* Ba2Mg3Al4Ge (#115): ML-r²SCAN absorptive part of the interband relative permittivity at 5 eV 4.06
* La3Au2Cr3 (Cmcm): ML-r²SCAN absorptive part of the interband relative permittivity at 5 eV 6.56
* ZnPt4Ag (#123): ML-r²SCAN absorptive part of the interband relative permittivity at 5 eV 5.21
* ZrSnSi (#63): ML-r²SCAN absorptive part of the interband relative permittivity at 5 eV 13.4
* Ca4ThNi8Rh3 (#59): ML-r²SCAN absorptive part of the interband relative permittivity at 5 eV 5.75
* RbSn3Te4 (Cmmm): ML-r²SCAN+rVV10 absorptive part of the interband relative permittivity at 5 eV 4.63
* Os2FeSb (#225): ML-r²SCAN absorptive part of the interband relative permittivity at 5 eV 10.6
* CaInAg6 (#25): ML-r²SCAN absorptive part of the interband relative permittivity at 5 eV 4.20
* Sc6Al2C (#225): ML-r²SCAN absorptive part of the interband relative permittivity at 5 eV 7.53
* Fe7V (#8): ML-r²SCAN absorptive part of the interband relative permittivity at 5 eV 6.97
* La5Ba4As4O4Cl2 (#202): ML-r²SCAN absorptive part of the interband relative permittivity at 5 eV 4.90
* Sc3Ni4Ge2Sn2 (Immm): ML-r²SCAN absorptive part of the interband relative permittivity at 5 eV 9.1